Calculated results with some random noise added

With approximate r2SCAN, we obtain for Fe interstitial with charge +3 in GeO2 (α-quartz, unpaired electrons: 5) a migration barrier (along [0 0 1]) of 0.6 eV. With approximate r2SCAN, we obtain for Ta in interstitial configuration carrying total charge +2 in HfO2 (Pca21) (polar orthorhombic, unpaired electrons: 1) (remark: r2SCAN's barrier changed by +0.33 eV from the smaller supercell to the larger, so it may not be converged in the cell's size) an activation energy for migration (along [0 0 1]) of 2.5 eV.